ML-r²SCAN with HSE06's shift gives amorphous 53Y2O3–47Nb2O5 (mol%) (remark: a learned potential made the glass; this method failed a lab check) a predicted E_Tauc of 4.51 eV.
ML-r²SCAN+U gives MnOS3Sr2 in P-1 (remark: without LO-TO splitting) an ω_max(Γ) of 614 cm^-1.
ML-DFT (r2SCAN) gives YIn4Te5 in Immm a predicted band gap of 0.00 eV.
ML-r²SCAN+rVV10 gives P63/mmc Ta2GaC(0001) on P42/mnm TiO2(110) (remark: this method failed a lab check) an ideal work of separation of 2.55 J m⁻².
ML-DFT (r2SCAN) gives the (112) surface plane of AlAu6Cu in I4/mmm a surface energy per unit area of 1.00 J m⁻².
ML-r²SCAN+rVV10 predicts that Y2O3(110) covered by GeSe(001) (remark: this method failed a lab check) has an ideal work of separation of 0.98 J m⁻².
ML-DFT (r2SCAN) predicts that amorphous 48Ta2O5–30.4HfO2–12Al2O3–9.6ZrO2 (mol%) (remark: a learned potential made the glass) has a static dielectric constant of 16.7.
ML-DFT (r2SCAN) gives O3Sn2Te in C2/c an electronic dielectric constant of 7.18.
ML-hybrid DFT (HSE06) predicts that the Al self-interstitial (Al_{i}) in aluminum nitride (AlN) in P6_3mc (remark: further charges may be stable) has a charge-state transition level (0/+1) referenced to the VBM of 5.06 eV.
ML-r²SCAN, quasi-harmonic to first order gives Mg9V7O16 in C2/m a direction-averaged linear expansion coefficient α_L(300 K) computed with the r2SCAN functional of 9.2 ×10⁻⁶ K⁻¹.
ML-HSE06 + spin-orbit coupling gives Al0.5Ga0.5As/Zn0.1875Mg0.8125S0.875Se0.125 on AlP(001) (remark: this method failed a lab check) an E_v(Al0.5Ga0.5As) - E_v(Zn0.1875Mg0.8125S0.875Se0.125) of 2.13 eV.
ML-hybrid DFT (HSE06) gives the (010) surface of Ca3P14 in P21/c (from the bulk band edges) an E_vac − E_VBM of 5.17 eV.
ML-r²SCAN+rVV10 gives amorphous Hf54Se46 oxide (remark: a learned potential made the glass) an elastic modulus of 73 GPa.
ML-r²SCAN+rVV10 predicts that Cl5FKOsRb in P-1 has an effective hole mass of 6.1 mₑ.
ML-HSE06 + spin-orbit coupling gives the junction between Zn0.375Cd0.625Se and In0.6875Al0.3125As, coherently strained to (001)-oriented AlSb (remark: this method failed a lab check) an E_c(In0.6875Al0.3125As) - E_c(Zn0.375Cd0.625Se) of -0.04 eV.
ML-DFT (r2SCAN) predicts that SrSn(PO4)2 in P-42m has an electronic dielectric constant of 2.78.